Properties predicted by machine learning for possibly hypothetical materials

Within ML-r²SCAN with HSE06 band edges, TiPdGe deposited on Si(111) (remark: this method failed a lab check) is found to have an electron barrier of 0.4 eV.
Within ML-r²SCAN+rVV10, quasi-harmonic to first order, Al2As3In (space group Cc) is found to have a mean linear thermal expansion at 300 K by r2SCAN of 5 10⁻⁶/K.